crystal & symmetry & case & theory & remark & transition level below conduction band (0/-1) [eV] \\
\hline
LiCuGa2S4 & I-4 & Cu vacancy & ML-r2SCAN with HSE06 band edges & further charges may be stable & 2.7 \\
Al$_{3}$O$_{3}$N & R-3m & W-for-Al substitution & ML-HSE & further charges may be stable & 0.7 \\